Crystal, Theory, Remark, Unrelaxed interfacial separation energy per unit area [J/m²]
crystalline Pd3Lu on amorphous HfO2 with 2 O/nm² between them, ML-DFT (r2SCAN), a learned potential made the glass, 3.5
AlAu on amorphous Al2O3 with 7 O/nm² between them, ML-DFT (r2SCAN), a learned potential made the glass, 3.4